Surrogate-model predictions

Calculations on the fluorite CaF$_2$(110)/β-Ba$_2$TiO$_4$(10$\bar{1}$) interface with ML-estimated r2SCAN+rVV10 yield a W$_{sep}$ of 0.97 J/m2.
Calculations on the hexagonal SrCuAs(10$\bar{1}$0)/rhombohedral Ca$_2$PI(10$\bar{1}$4) interface with ML-estimated r2SCAN+rVV10 yield a W$_{sep}$ of 1 J/m2.
With ML-estimated r2SCAN+rVV10, we obtain for the rhombohedral Ti$_8$C$_5$(01$\bar{1}$2)/cubic RuAl(100) interface a W$_{sep}$ of 6.52 J/m2.
Calculations on F-43m TaRuSb(110) on R-3m Ba2NF(10-14) with ML-estimated r2SCAN+rVV10 yield a W$_{sep}$ of 1.48 J/m2.
With ML-estimated r2SCAN+rVV10, we obtain for the rock-salt HgPo(100)/CaCu5-type ThIr$_5$(0001) interface a W$_{sep}$ of 2.66 J/m2.
With ML-estimated r2SCAN+rVV10, we obtain for P63/mcm Sc5Si3(10-10) on I4/mcm Pt3Ge(112) a W$_{sep}$ of 4.61 J/m2.
With ML-estimated r2SCAN+rVV10, we obtain for the orthorhombic Sc$_2$S$_3$(001)/fluorite CaF$_2$(110) interface a W$_{sep}$ of 0.89 J/m2.
With ML-estimated r2SCAN+rVV10, we obtain for Cmcm AgCuS(010) on I4/mmm SnF4(001) a W$_{sep}$ of 0.41 J/m2.
Calculations on the trigonal BeF$_2$(10$\bar{1}$1)/trigonal BaMg$_2$P$_2$(0001) interface with ML-estimated r2SCAN+rVV10 yield a W$_{sep}$ of 0.87 J/m2.
Calculations on In(101) on top of ZnGa$_2$O$_4$(001) with ML-estimated r2SCAN+rVV10 (remark: this method failed a lab check: a work of adhesion's change between two substrates) yield a W$_{sep}$ of 0.93 J/m2.
With ML-estimated r2SCAN+rVV10, we obtain for the tetragonal V$_5$Si$_3$(100)/tetragonal CoPt(001) interface a W$_{sep}$ of 4.99 J/m2.
Calculations on the cubic BaSnO$_3$(100)/cubic MgS(100) interface with ML-estimated r2SCAN+rVV10 yield a W$_{sep}$ of 0.89 J/m2.
With ML-estimated r2SCAN+rVV10, we obtain for the tetragonal HfH$_2$(101)/monoclinic Hf$_2$Te(100) interface a W$_{sep}$ of 1.67 J/m2.
Calculations on I-42d CdSnP2(100) on Cmc21 HfGeTe4(010) with ML-estimated r2SCAN+rVV10 yield a W$_{sep}$ of 0.43 J/m2.
Calculations on Cmcm SrSn(010) on P-3m1 Co2AlSi2(11-20) with ML-estimated r2SCAN+rVV10 yield a W$_{sep}$ of 1.44 J/m2.
With ML-estimated r2SCAN+rVV10, we obtain for the cubic LaMg$_2$(100)/cubic Li$_2$Te(110) interface (remark: this method failed a lab check: work of separation) a W$_{sep}$ of 0.71 J/m2.
With ML-estimated r2SCAN+rVV10, we obtain for the tetragonal Ni$_2$B(110)/tetragonal Zr$_2$Ni(211) interface a W$_{sep}$ of 4.84 J/m2.
Calculations on Pm-3m ThRh3(100) on Pm-3m VRh3(100) with ML-estimated r2SCAN+rVV10 yield a W$_{sep}$ of 5.58 J/m2.
With ML-estimated r2SCAN+rVV10, we obtain for P63/mcm Mn5Ge3(10-10) on Pm-3m Pd3Sn(111) a W$_{sep}$ of 2.5 J/m2.
Calculations on the trigonal Sb$_2$Te(0001)/trigonal HfS$_2$(0001) interface with ML-estimated r2SCAN+rVV10 (remark: this method failed a lab check: work of separation) yield a W$_{sep}$ of 0.28 J/m2.
Calculations on the rhombohedral LaCuO$_3$(11$\bar{2}$0)/hexagonal Nb$_2$GaC(0001) interface with ML-estimated r2SCAN+rVV10 yield a W$_{sep}$ of 6.19 J/m2.
Calculations on P3121 Te(10-10) on P4/nmm LaOF(001) with ML-estimated r2SCAN+rVV10 yield a W$_{sep}$ of 0.3 J/m2.
Calculations on Pb(001) on V-ended SrVO3(001) (cubic perovskite structure) with ML-estimated r2SCAN+rVV10 (remark: this method has passed no lab check, and failed one on pairs that react) yield a W$_{sep}$ of 0.59 J/m2.
With ML-estimated r2SCAN+rVV10, we obtain for the CsCl-type ThTe(111)/hexagonal NbB$_2$(0001) interface a W$_{sep}$ of 3.92 J/m2.
With ML-estimated r2SCAN+rVV10, we obtain for Fm-3m Li3Sb(100) on C2/c LaNbO4(110) a W$_{sep}$ of 1.71 J/m2.
With ML-estimated r2SCAN+rVV10, we obtain for the cubic LaPt$_2$(111)/fcc Ni(111) interface a W$_{sep}$ of 3.42 J/m2.
With ML-estimated r2SCAN+rVV10, we obtain for the B2 HoRh(110)/tetragonal CuBSe$_2$(110) interface (remark: this method failed a lab check: work of separation) a W$_{sep}$ of 1.74 J/m2.
With ML-estimated r2SCAN+rVV10, we obtain for the trigonal MgAl$_2$C$_2$(0001)/antifluorite Li$_2$O(111) interface a W$_{sep}$ of 1.82 J/m2.
With ML-estimated r2SCAN+rVV10, we obtain for P21/m HfTe3(001) on P6/mmm HfB2(11-20) a W$_{sep}$ of 1.19 J/m2.
Calculations on P63/mmc Lu(10-11) on Fm-3m PbTe(100) with ML-estimated r2SCAN+rVV10 (remark: this method failed a lab check: work of separation) yield a W$_{sep}$ of 2.26 J/m2.
Calculations on the tetragonal PdHg(101)/tetragonal Y$_2$BiO$_2$(103) interface with ML-estimated r2SCAN+rVV10 yield a W$_{sep}$ of 1.22 J/m2.
Calculations on the hexagonal Re(0001)/tetragonal CuGaTe$_2$(110) interface with ML-estimated r2SCAN+rVV10 (remark: this method failed a lab check: work of separation) yield a W$_{sep}$ of 2.15 J/m2.